Surrogate-model predictions

Task: estimate the ML-hybrid DFT (HSE06) result for Ba incorporated on the Hf sublattice neighboring the N interstitial in baddeleyite-type hafnium oxide (remark: shallow levels aren't counted).
Answer: (5-/3-) CTL below the CBM 1.52 eV